Estimates for ideal, clean interfaces

formula	functional	remark	work of separation [J/m²]
orthorhombic ScGe2(010) on α-Ge3N4(10-10)	ML-predicted r²SCAN+rVV10	this method failed a lab check: work of separation	2.76
R-3m LiCoO2(10-14) on R-3m Sr3P2O8(01-12)	ML-predicted r²SCAN+rVV10	-	1.13
monoclinic Ni3Sn4(100) on cubic Ca(100)	ML-predicted r²SCAN+rVV10	-	2.28
Pm-3m CoGa(110) on P63/mmc Cr2AlC(10-10)	ML-predicted r²SCAN+rVV10	-	2.47
orthorhombic Cu3Sn(100) on hexagonal GaS(0001)	ML-predicted r²SCAN+rVV10	this method failed a lab check: work of separation	0.28
Cmcm NiB(010) on P6/mmm YSi2(10-11)	ML-predicted r²SCAN+rVV10	-	2.07
B1 TbTe(100) on half-Heusler ThNiSn(100)	ML-predicted r²SCAN+rVV10	this method failed a lab check: work of separation	1.25
Os(0001) on MoO2(010) (tugarinovite structure)	ML-predicted r²SCAN+rVV10	this method has passed no lab check, and failed one on pairs that react	2.1